# Values estimated by a neural network for possibly hypothetical materials

| Formula | Symmetry | Functional | Remark | Predicted E_onset − Eg [eV] |
|---|---|---|---|---|
| Sb2O2Se | Pm-3n, cubic | ML-r2SCAN shifted to the HSE06 gap | - | 0.605 |
| LaPS4 | I4_1/acd, tetragonal | ML-r2SCAN shifted to the HSE06 gap | - | 0.094 |
| Na3SmTl2OsBr12 | Pna21 | ML-r2SCAN shifted to the HSE06 gap with spin–orbit coupling | 4f levels left out | 0.057 |
| PbAg2F12 | P-4m2, tetragonal | ML-r2SCAN+rVV10 shifted to the HSE06 gap | - | 0.282 |
| RbYbI3 | Pm-3m, cubic | ML-r2SCAN+rVV10 shifted to the HSE06 gap | - | 0.162 |
| Rb2CaPa2Se7 | I4/mmm, tetragonal | ML-r2SCAN+rVV10 shifted to the HSE06 gap | - | 0.227 |
| V3SbO9 | Cc, monoclinic | ML-r2SCAN shifted to the HSE06 gap | - | 0.077 |
| K2TiTlCl2F4 | P-1 | ML-r2SCAN+U+rVV10 shifted to the HSE06 gap | - | 1.249 |
| Na3Bi2ScS6 | C2/m, monoclinic | ML-r2SCAN shifted to the HSE06 gap with spin–orbit coupling | - | 0.312 |
| MgCl2 | I41/acd | ML-r2SCAN+rVV10 shifted to the HSE06 gap | - | 0.109 |
| Y11Ga20SbO48 | C2 | ML-r2SCAN shifted to the HSE06 gap | - | 0.475 |
| KLi2Se3I3O9 | P-1, triclinic | ML-r2SCAN shifted to the HSE06 gap | - | 0.132 |
| RbYbBr3 | Pm-3m | ML-r2SCAN shifted to the HSE06 gap with spin–orbit coupling | - | 0.255 |
| AgNa2Tl3Cl6 | C2/m, monoclinic | ML-r2SCAN+rVV10 shifted to the HSE06 gap | - | 0.410 |
| C14H18ClBr3Cu4 | P-1, triclinic | ML-r2SCAN+rVV10 shifted to the HSE06 gap | - | 0.106 |
| K2BaPa2S7 | I4/mmm, tetragonal | ML-r2SCAN+rVV10 shifted to the HSE06 gap | - | 0.291 |
| In2(HAsO3)3 | C2/c, monoclinic | ML-r2SCAN shifted to the HSE06 gap | - | 0.160 |
| Rb3BrCl2 | P-3m1 | ML-r2SCAN shifted to the HSE06 gap with spin–orbit coupling | - | 0.068 |
| K3Ca2H4F3 | Immm | ML-r2SCAN shifted to the HSE06 gap | - | 0.165 |
| AlCl2F | Immm | ML-r2SCAN+rVV10 shifted to the HSE06 gap | - | 0.466 |
| KNiPO4 | Pna2_1, orthorhombic | ML-r2SCAN shifted to the HSE06 gap | - | 0.050 |
| S22H26Cl2N6Pd | P-1, triclinic | ML-r2SCAN+rVV10 shifted to the HSE06 gap | - | 0.141 |
| PbMgSn2N6 | C2/c | ML-r2SCAN+rVV10 shifted to the HSE06 gap | - | 0.257 |
| Li2GeO3 | Cmc21 | ML-r2SCAN shifted to the HSE06 gap | - | 0.155 |
| C21H15NIn | P-1, triclinic | ML-r2SCAN+rVV10 shifted to the HSE06 gap | - | 0.051 |
| CuC2O2Sc2H10Ag2 | P-1, triclinic | ML-r2SCAN+rVV10 shifted to the HSE06 gap | - | 0.236 |
| MgV4SbP2O13F3 | I-4m2, tetragonal | ML-r2SCAN+U shifted to the HSE06 gap | - | 0.141 |
| Cd4PoBr6 | C2/m, monoclinic | ML-r2SCAN+rVV10 shifted to the HSE06 gap | - | 0.371 |
| Na2MoBr6 | R-3, rhombohedral | ML-r2SCAN+U+rVV10 shifted to the HSE06 gap | - | 0.135 |
| CsAgPaCl6 | Pm, monoclinic | ML-r2SCAN+rVV10 shifted to the HSE06 gap | - | 1.268 |
| SrBiCuAsO6 | Pc, monoclinic | ML-r2SCAN shifted to the HSE06 gap | - | 0.117 |
| CdSn2Cl6 | C2/m, monoclinic | ML-r2SCAN+rVV10 shifted to the HSE06 gap | - | 0.226 |